# Estimates from a network trained on simulations for known or invented materials (not calculations)

tetragonal La2PtCu3Ba4 [P-4m2]; ML-r²SCAN; bulk modulus: 24 GPa